Machine-learning estimates, not calculations

the strontium(001)/tetragonal zirconia-structured zirconia(001) interface was studied in ML-estimated r2SCAN+rVV10 (remark: this method failed a lab check: a work of adhesion's change between two substrates), where its ideal work of separation (W_sep) equals 1.17 J/m².
Within ML-estimated r2SCAN+rVV10, zinc tin antimonide (110) (I-42d) on top of potassium bromide (110) (Fm-3m) is found to have a separation work of 0.45 J/m².
Within ML-estimated r2SCAN+rVV10, the aluminum(111)/titanium nitride (110) interface (remark: this method has passed no lab check, and failed one on pairs that react) is found to have an ideal work of separation (W_sep) of 2.82 J/m².
Within ML-estimated r2SCAN+rVV10, Im-3m Cr(100) on P4/nmm LaSF(001) (remark: this method failed a lab check: work of separation) is found to have a separation work of 1.44 J/m².
Within ML-estimated r2SCAN+rVV10, calcium fluoride (110) (Fm-3m) on top of antimony telluride (0001) (R-3m) is found to have a separation work of 0.27 J/m².
Within ML-estimated r2SCAN+rVV10, titanium(10-11) (P63/mmc) on top of titanium diboride (0001) (P6/mmm) is found to have a separation work of 8.2 J/m².
titanium diselenide (0001) (P-3m1) on top of tantalum hemicarbide (0001) (P-3m1) was studied in ML-estimated r2SCAN+rVV10, where its separation work equals 2.35 J/m².
titanium dioxide (100) (P42/mnm) on top of barium sulfide (100) (Fm-3m) was studied in ML-estimated r2SCAN+rVV10, where its separation work equals 0.64 J/m².